Rough figures, taken from calculations and perturbed at random

| Compound | System | Method | Remark | Complex binding energy, Lu_Hf(+1) + Mg_Hf(+1) → Lu_Hf–Mg_Hf(+2) [eV] |
|---|---|---|---|---|
| monoclinic HfO2 | Lu on Hf's site next to Mg on Hf's site | approximate HSE06 | the host may rearrange around Lu_Hf–Mg_Hf(+2); the host may rearrange around Mg_Hf(+1) | 0.27 |